Task: estimate the ML-r2SCAN+rVV10 result for the (100) surface of AgAuGa2Te4 (I-4).
Answer: ionization potential 5.1 eV